Formula & Symmetry & Functional & Interband ε2 at 0.5 eV \\
\hline
AgRhS4 & C2/m & ML-DFT-r2SCAN & 4.17 \\
Au3Sn4 & C2/m & ML-r2SCAN+rVV10 & 95 \\
Ba4In3Sn & Pmm2 & ML-DFT-r2SCAN & 13.3 \\
HoHf & Fm-3m & ML-r2SCAN+rVV10 & 44.0 \\
Al2Ga4Rh3 & Cmm2 & ML-DFT-r2SCAN & 32.7 \\
Zr6Sc3Si2Ni4 & P4/mbm & ML-DFT-r2SCAN & 78 \\
YbTaH7 & P2_1/m & ML-DFT-r2SCAN & 9.3 \\
Sr3Ca2Zn3In4Sn2 & P-62m & ML-DFT-r2SCAN & 18.1 \\
Pd5InGe & P4/mmm & ML-DFT-r2SCAN & 20.7 \\
Ca5Al3In20Ag10Pd2 & P-3m1 & ML-DFT-r2SCAN & 117 \\
La3Zn2 & P4/mbm & ML-DFT-r2SCAN & 96 \\
Ti3PdC4 & Immm & ML-DFT-r2SCAN & 47 \\
CaCuSi3 & I4mm & ML-DFT-r2SCAN & 27.0 \\
LaGaSc2 & P63/mmc & ML-DFT-r2SCAN & 46 \\
TaNi4Pt & F-43m & ML-DFT-r2SCAN & 96 \\
hafnium digermanide (HfGe2) & Fddd & ML-DFT-r2SCAN & 34.1 \\
Ca2Ag3AlSb4 & Cm & ML-r2SCAN+rVV10 & 14.2 \\
Sc6Zr5Ag & Immm & ML-DFT-r2SCAN & 89 \\
HfMnZn14 & Amm2 & ML-DFT-r2SCAN & 106 \\
Y3Mg3CuAu2 & P-62m & ML-DFT-r2SCAN & 76 \\
Co2PtSe4 & Fd-3m & ML-DFT-r2SCAN & 35.1 \\
Y3AuGa8 & R3m & ML-DFT-r2SCAN & 83 \\
Ba2RuIrSn4 & Amm2 & ML-DFT-r2SCAN & 46 \\
Ba3Mg3Sr8 & Immm & ML-DFT-r2SCAN & 70 \\